compound  symmetry  case  functional  remark  result
a-W27Te44Se29  -  -  ML-r2SCAN+rVV10  a learned potential made the glass  density 6.8 g/cm³
Zn(0001)/1L-SnS2  -  -  ML-r2SCAN+rVV10 with HSE06 band edges  this method failed a lab check  electron barrier 0.2 eV
Ca4Ru3Se12  Pmn21, orthorhombic  (010) surface plane  ML-r2SCAN  -  work function 4.6 eV
Cr5Re14B11  P3m1  (10-13) surface  an ML model of the study of adsorption in HSE06+D4 (starting from r2SCAN's structures)  -  adsorption energy of H by HSE06+D4 -1.1 eV